ML-r2SCAN+U+rVV10 gives Pb2O2Te3Se4Cl8 in Cc, monoclinic an effective mass of holes of 3 mₑ.
ML-DFT (r2SCAN) gives Ba4(CN2)N2 in Pc an effective mass of holes of 3 mₑ.
ML-r2SCAN+rVV10 predicts that MgSb2Se4 in R-3m, rhombohedral has an effective mass of holes of 0.5 mₑ.
ML-DFT (r2SCAN) gives NaAg2AsS4 in I-42m, tetragonal an effective mass of holes of 0.9 mₑ.
ML-DFT (r2SCAN) predicts that Tm(SO4)(OH) in P21/c, monoclinic has an effective mass of holes of 6 mₑ.
ML-r2SCAN+rVV10 predicts that Tl2SeF2 in P-1, triclinic has an effective mass of holes of 1.0 mₑ.
ML-r2SCAN+U gives PbZrO4 in Pc, monoclinic an effective mass of holes of 4 mₑ.
ML-DFT (r2SCAN) predicts that CuInGa4Se8 in C2, monoclinic has an effective mass of holes of 1.2 mₑ.